# Machine-learning estimates for known or invented materials

rhombohedral tin palladium oxide Sn₇PdO₁₆ [No. 148] / ML-r2SCANh / formation energy: -1.60 eV/atom
tetragonal La₅Sb₃O [No. 140] / ML-r2SCAN+rVV10 / formation energy: -1.74 eV/atom
orthorhombic tantalum nickel telluride TaNi₂Te₂ [No. 62] / ML-DFT-r2SCAN / formation energy: -0.37 eV/atom
tetragonal zinc manganese tin oxide ZnMnSnO₄ [No. 91] / ML-r2SCAN+U / formation energy: -1.90 eV/atom
TlPO3 [Pnma] / ML-DFT-HSE06 / formation energy: -1.90 eV/atom
orthorhombic Tm₅AsS₄ [No. 71] / ML-DFT-r2SCAN / formation energy: -2.15 eV/atom
La4YNbCuAs2Rh2 [P-1] / ML-DFT-r2SCAN / formation energy: -0.88 eV/atom
tetragonal LiSiC₂ [No. 88] / ML-DFT-r2SCAN / formation energy: 0.03 eV/atom
Rh5Mg4Sn [P4/mmm] / ML-DFT-r2SCAN / formation energy: -0.57 eV/atom
BaSr3Si12C12 [C2/m] / ML-DFT-r2SCAN / formation energy: -0.26 eV/atom
K2CeYSe4 [R-3m] / ML-r2SCAN+rVV10 / formation energy: -2.05 eV/atom
monoclinic lanthanum silver arsenide LaAg₂As₂ [No. 11] / ML-DFT-r2SCAN / formation energy: -0.70 eV/atom
trigonal yttrium magnesium chromium oxide Y₁₈MgCr₅O₃₆ [No. 143] / ML-r2SCAN+U / formation energy: -3.54 eV/atom
trigonal BiSAt [No. 156] / ML-r2SCAN+rVV10 / formation energy: -0.41 eV/atom
triclinic thallium cadmium chloride Tl₃CdCl₆ [No. 2] / ML-r2SCAN+U+rVV10 / formation energy: -1.15 eV/atom
BaBeO2 [P-3c1] / ML-DFT-r2SCAN / formation energy: -2.84 eV/atom
hexagonal rubidium zinc technetium fluoride Rb₅Zn₃TcF₁₅ [No. 186] / ML-DFT-r2SCAN / formation energy: -2.83 eV/atom
monoclinic Ge₂SeTe [No. 4] / ML-rev-vdW-DF2 / formation energy: -0.12 eV/atom
monoclinic C₅H₆N₄OS [No. 15] / ML-r2SCAN+rVV10 / formation energy: -0.14 eV/atom
Ag2HgCl4 [I-42m] / ML-r2SCAN+rVV10 / formation energy: -0.67 eV/atom
Cs4Rb2Na3In3Cl18 [P1] / ML-HSEsol / formation energy: -1.82 eV/atom
RaMo2O7 [C2/c] / ML-DFT-r2SCAN / formation energy: -2.43 eV/atom
orthorhombic zinc beryllium oxide ZnBe₇O₈ [No. 36] / ML-DFT-HSE06 / formation energy: -2.68 eV/atom
monoclinic AgAsO₃ [No. 12] / ML-r2SCAN0 / formation energy: -1.02 eV/atom
monoclinic intermetallic ZrRhSn [No. 8] / ML-DFT-r2SCAN / formation energy: -0.85 eV/atom
orthorhombic barium bismuth arsenide Ba₂BiAs [No. 63] / ML-r2SCAN+rVV10 / formation energy: -1.15 eV/atom
triclinic Mg₄ZrSi₂SnN₈ [No. 2] / ML-DFT-r2SCAN / formation energy: -1.11 eV/atom
Cu5Al3 [Pmm2] / ML-DFT-r2SCAN / formation energy: -0.19 eV/atom
hexagonal intermetallic Zn₆PtAu [No. 187] / ML-DFT-r2SCAN / formation energy: -0.28 eV/atom
monoclinic SiB₅C [No. 12] / ML-DFT-r2SCAN / formation energy: -0.06 eV/atom
rhombohedral NbSb₃P₆O₂₄ [No. 146] / ML-DFT-r2SCAN / formation energy: -2.16 eV/atom
triclinic Cr₁₆Fe₂Si₁₀O₄₉ [No. 1] / ML-DFT-HSE06 / formation energy: -2.45 eV/atom